| crystal | method | remark | hole barrier from the first layer into the second [eV] |
|---|---|---|---|
| SrTiO3/BaGe0.75Sn0.25O3 grown on SrZr0.25Ti0.75O3(001) | an ML model of a dielectric-dependent hybrid with spin–orbit coupling | this method failed a lab check | 0.18 |
| β-AlGaO3/β-Ga2O3 grown on β-AlIn0.5Ga0.5O3(001) | an ML model of a dielectric-dependent hybrid with spin–orbit coupling | this method failed a lab check | -0.09 |
| β-Al0.5In0.25Ga1.25O3/β-Al1.5In0.25Ga0.25O3 grown on β-In0.25Ga1.75O3(−201) | an ML model of a dielectric-dependent hybrid with spin–orbit coupling | this method failed a lab check | 0.34 |
| SrSnO3/CaSnO3 grown on NaNbO3(001) | an ML model of a dielectric-dependent hybrid with spin–orbit coupling | this method failed a lab check | 0.06 |
| β-Al1.5Ga0.5O3/β-Al0.25In0.25Ga1.5O3 on β-Al0.25In0.25Ga1.5O3(001) | an ML model of a dielectric-dependent hybrid with spin–orbit coupling | this method failed a lab check | -0.26 |
| NaTaO3/LaScO3 on KTaO3(001) | an ML model of a dielectric-dependent hybrid with spin–orbit coupling | this method failed a lab check | -0.12 |
| β-Al1.5In0.5O3/β-Al0.25In0.5Ga1.25O3 on β-Ga2O3(010) | an ML model of a dielectric-dependent hybrid with spin–orbit coupling | this method failed a lab check | -0.37 |
| BaTi0.25Hf0.75O3/Pb0.5Ba0.5ZrO3 grown on SrZrO3(001) | an ML model of a dielectric-dependent hybrid with spin–orbit coupling | this method failed a lab check | -0.68 |
| Y0.5Bi0.5ScO3/PbZrO3 on NaSbO3(001) | an ML model of a dielectric-dependent hybrid with spin–orbit coupling | this method failed a lab check | 0.13 |
| NaNbO3/LaY0.5Al0.5O3 grown on SrHfO3(001) | an ML model of a dielectric-dependent hybrid with spin–orbit coupling | this method failed a lab check | 0.38 |
| β-In0.25Al0.75GaO3/β-Al0.5In0.25Ga1.25O3 grown on β-Al1.5Ga0.5O3(−201) | an ML model of a dielectric-dependent hybrid with spin–orbit coupling | this method failed a lab check | -0.11 |
| NaSbO3/Ba0.5Sr0.5Zr0.25Sn0.75O3 grown on AgNbO3(001) | an ML model of a dielectric-dependent hybrid with spin–orbit coupling | this method failed a lab check | -0.20 |